Estimates, from a fitted model

# ML-estimated Debye temperature θ_D [K]; ML-estimated modulus of rigidity [GPa]
AgCrZnS₃: 250 28
Nb0.3Mo0.7: 400 90
ErNi₂.₂₈Ga₂.₇₂: 330 55
Li₀.₁₈Rb₀.₁₂TaS₂: 230 32
Hg₂Pr: 170 27
BeYb₂Si₂: 300 47
TiScNb: 290 33
Zn4SiP2O11: 450 40
Al₃Gd₂Cr₄C₃: 460 90
Re₂CuO₆: 430 80
Ni₇Li: 440 75
EuOs4P12: 470 100
Bi₂Ti₀.₅Zr₁.₅O₇: 350 49
CaCo₁.₁₁₆Ni₀.₇₄₄As₂: 280 40
RbGeSe₂I₆: 110 5.8
Br2SnIr: 170 21
TbSb₂Rh₂C: 260 49
Cr₃AlAs₄: 360 55
V₆CaGe₆ (P6/mmm): 500 100
Mg₅Se₂Cl₂O₈ (P2₁/c): 430 35
EuCuSb2: 190 25
Os₀.₆Re₀.₄OCl₂: 190 19
La2MnP3 (Immm): 320 46
Tl0.25Pd0.75Bi2: 140 16
Pd₂HfGe (Fm3̄m): 200 36
Ir₀.₂₅Ru₀.₇₅: 500 200
Mo₀.₂W₀.₈: 390 160
Mn₂Sb₀.₆₉Ge₀.₃₁ (P4/nmm): 270 34
AlMn₆Si: 480 80
MoTm₂: 200 32
NbPdO₄: 430 61
CdCo3C: 420 90